A fitted model's guesses for possibly hypothetical materials.

Crystal & Symmetry & Case & Method & Remark & Result \\
\hline
AgCdAlTe3 & Cm & - & ML-r2SCAN+rVV10 & - & electron effective mass m* 0.131 m₀ \\
LaGa$_{0.75}$Sc$_{0.25}$O$_{3}$/PbHfO$_{3}$, (001) orientation, at the in-plane lattice constant of K$_{0.5}$Ag$_{0.5}$Nb$_{0.75}$Sb$_{0.25}$O$_{3}$ & - & - & an ML model of a dielectric-dependent hybrid with spin–orbit coupling & this method failed a lab check & band offset VBM(LaGa$_{0.75}$Sc$_{0.25}$O$_{3}$) − VBM(PbHfO$_{3}$) -0.79 eV \\
(11$\bar{2}$0) Bi$_{4}$Pt$_{3}$Cu surface & P$\bar{3}$m1, no. 164 & - & ML-r2SCAN & - & work function 4.34 eV \\
In$_{0.1875}$Al$_{0.5}$Ga$_{0.3125}$As/In$_{0.25}$Ga$_{0.75}$As$_{0.3125}$P$_{0.6875}$, (110) orientation, at the in-plane lattice constant of GaAs & - & - & ML-HSE06 with spin–orbit coupling & this method failed a lab check & band offset CBM(In$_{0.25}$Ga$_{0.75}$As$_{0.3125}$P$_{0.6875}$) − CBM(In$_{0.1875}$Al$_{0.5}$Ga$_{0.3125}$As) -0.12 eV \\
GaScO$_{3}$ & Cmc2$_{1}$, no. 36 & - & ML-r2SCAN & - & bulk modulus K 150 GPa \\
(013) AuCrEr surface & Imma, no. 74 & - & ML-r2SCAN & - & work function 3.64 eV \\
Sr$_{5}$O$_{14}$V$_{3}$ & P6$_{3}$/m, no. 176 & temperature: 300 K & ML-r2SCAN & - & lattice thermal conductivity without isotope scattering 1.20 W/m-K \\
melt-quenched amorphous Al-B-Si-O-N (cation ratio Al:B:Si = 42:31:27, N/(N+O) = 0.25) & - & - & ML-r2SCAN+rVV10 & a learned potential made the glass & mass density 2.62 g/cm^3 \\